| Crystal | Functional | Remark | Density [g/cm³] |
|---|---|---|---|
| non-crystalline Sn21.7Si8.7Hf3O66.7 | ML-r2SCAN+rVV10 | a learned potential made the glass | 5.65 |
| non-crystalline Si24.5B6.7Al3.2Na1.1O64.5 | ML-r2SCAN+rVV10 | a learned potential made the glass | 2.18 |
| amorphous Hf61Bi34Al5 oxynitride with 36% N | ML-r2SCAN+rVV10 | a learned potential made the glass | 9.21 |
| non-crystalline TaBaS (atomic ratio Ta:Ba:S = 53:14:33) | ML-r2SCAN+rVV10 | a learned potential made the glass | 9.64 |
| non-crystalline Si26.9Mg15.8O32.7N24.6 | ML-r2SCAN+rVV10 | a learned potential made the glass | 2.85 |
| non-crystalline GeTeSe (atomic ratio Ge:Te:Se = 19:28:53) | ML-r2SCAN+rVV10 | a learned potential made the glass | 4.66 |
| non-crystalline Nb16Si14.7O69.3 | ML-r2SCAN+rVV10 | a learned potential made the glass | 3.21 |
| amorphous Ge17Te56Se27 | ML-r2SCAN+rVV10 | a learned potential made the glass | 5.10 |
| a-FeTaB (atomic ratio Fe:Ta:B = 79:5:16) | ML-r2SCAN | a learned potential made the glass | 8.19 |
| non-crystalline Ba47Ge21Te32 | ML-r2SCAN+rVV10 | a learned potential made the glass | 5.16 |
| amorphous Sb14P86 | ML-r2SCAN+rVV10 | a learned potential made the glass | 3.32 |
| non-crystalline La28.8Ti6.7Sr3.9O60.6 | ML-r2SCAN+rVV10 | a learned potential made the glass | 5.76 |
| non-crystalline Si22.7B12.9Zr2.3O47.8N14.3 | ML-r2SCAN+rVV10 | a learned potential made the glass | 2.43 |
| non-crystalline W22.2Bi4.5O73.3 | ML-r2SCAN+rVV10 | a learned potential made the glass | 5.94 |
| non-crystalline Ge24.9In10.2O65 | ML-r2SCAN+rVV10 | a learned potential made the glass | 4.90 |
| non-crystalline SrTeSe (atomic ratio Sr:Te:Se = 11:22:67) | ML-r2SCAN+rVV10 | a learned potential made the glass | 4.79 |